Estimates from a network trained on simulations (not calculations)

[ML-r2SCAN] W3Ga/amorphous hafnium oxide stack (remark: a learned potential made the glass): work of separation with slabs frozen at the interface geometry = 1.54 J m⁻²
[an ML model of a dielectric-dependent hybrid + spin-orbit coupling] β-Ga2O3/β-Al1.25In0.5Ga0.25O3 heterojunction grown on β-Al0.25Ga1.75O3(−201) (remark: this method failed a lab check): valence band step from the second layer to the first layer = -0.13 eV
[ML-r2SCAN+rVV10] trigonal RbBa2NF2 in P-3m1, no. 164: E_f = -2.31 eV/atom
[ML-r2SCAN] CaIn3Al3 in P63/m: K0 = 52 GPa